A fitted model's guesses for possibly hypothetical materials.

[ML-r2SCAN+rVV10] 1L SnS2 contacted by TaS2: unrelaxed separation energy per unit area = 0.24 J/m^2
[ML-r2SCAN+rVV10] 1L SnSe2 contacted by PtTe: unrelaxed separation energy per unit area = 0.31 J/m^2
[ML-r2SCAN+rVV10] 1L ZrSe3 contacted by Cu (100): unrelaxed separation energy per unit area = 1.57 J/m^2
[ML-r2SCAN+rVV10] 1L MoTe2 contacted by Pd (100): unrelaxed separation energy per unit area = 1.71 J/m^2
[ML-r2SCAN+rVV10] 1L SnO contacted by Mo (111): unrelaxed separation energy per unit area = 1.83 J/m^2
[ML-r2SCAN+rVV10] monolayer WSe2 on Pt3Sn(111): unrelaxed separation energy per unit area = 0.79 J/m^2
[ML-r2SCAN+rVV10] 1L GaTe contacted by VN (100): unrelaxed separation energy per unit area = 0.40 J/m^2
[ML-r2SCAN+rVV10] 1L SnS2 contacted by TaC (100): unrelaxed separation energy per unit area = 1.32 J/m^2
[ML-r2SCAN+rVV10] 1L WSSe (Se side down) contacted by PdTe2: unrelaxed separation energy per unit area = 0.29 J/m^2
[ML-r2SCAN+rVV10] 1L PdSe2 contacted by In (001): unrelaxed separation energy per unit area = 0.68 J/m^2
[ML-r2SCAN+rVV10] monolayer antimonene on NiSi2(111): unrelaxed separation energy per unit area = 0.79 J/m^2
[ML-r2SCAN+rVV10] 1L GaSe contacted by NiSi2 (110): unrelaxed separation energy per unit area = 0.33 J/m^2
[ML-r2SCAN+rVV10] 1L PtTe2 contacted by Ru (11-20): unrelaxed separation energy per unit area = 3.17 J/m^2
[ML-r2SCAN+rVV10] 1L MoSi2N4 contacted by TaN (100): unrelaxed separation energy per unit area = 0.85 J/m^2
[ML-r2SCAN+rVV10] 1L PtTe2 contacted by Td-MoTe2: unrelaxed separation energy per unit area = 0.28 J/m^2
[ML-r2SCAN+rVV10] 1L MoTe2 contacted by TaS2: unrelaxed separation energy per unit area = 0.36 J/m^2
[ML-r2SCAN+rVV10] 1L Bi2Te3 contacted by Bi (01-12): unrelaxed separation energy per unit area = 0.35 J/m^2
[ML-r2SCAN+rVV10] 1L MoTe2 contacted by Rh (100): unrelaxed separation energy per unit area = 1.78 J/m^2
[ML-r2SCAN+rVV10] 1L SnSe contacted by Cu (110): unrelaxed separation energy per unit area = 1.56 J/m^2
[ML-r2SCAN+rVV10] 1L GeS contacted by TiSe2: unrelaxed separation energy per unit area = 0.32 J/m^2
[ML-r2SCAN+rVV10] 1L BiOI contacted by PdBi2: unrelaxed separation energy per unit area = 0.29 J/m^2
[ML-r2SCAN+rVV10] 1L PtTe2 contacted by Sc (10-10): unrelaxed separation energy per unit area = 3.46 J/m^2
[ML-r2SCAN+rVV10] 1L HfSe2 contacted by Cr (100): unrelaxed separation energy per unit area = 2.44 J/m^2
[ML-r2SCAN+rVV10] 1L HfSe2 contacted by Ni (100): unrelaxed separation energy per unit area = 1.34 J/m^2
[ML-r2SCAN+rVV10] 1L WS2 contacted by NiSi2 (110): unrelaxed separation energy per unit area = 0.36 J/m^2
[ML-r2SCAN+rVV10] 1L PtSe2 contacted by PtTe: unrelaxed separation energy per unit area = 0.35 J/m^2
[ML-r2SCAN+rVV10] 1L PdSe2 contacted by Mg (0001): unrelaxed separation energy per unit area = 3.45 J/m^2
[ML-r2SCAN+rVV10] monolayer MoSe2 on Bi(0001): unrelaxed separation energy per unit area = 0.29 J/m^2
[ML-r2SCAN+rVV10] monolayer ZrNCl on Cd(10-10): unrelaxed separation energy per unit area = 0.29 J/m^2
[ML-r2SCAN+rVV10] monolayer PtS2 on Os(0001): unrelaxed separation energy per unit area = 1.91 J/m^2
[ML-r2SCAN+rVV10] monolayer GeS on Ru(10-11): unrelaxed separation energy per unit area = 3.54 J/m^2
[ML-r2SCAN+rVV10] 1L BiOI contacted by W (100): unrelaxed separation energy per unit area = 1.19 J/m^2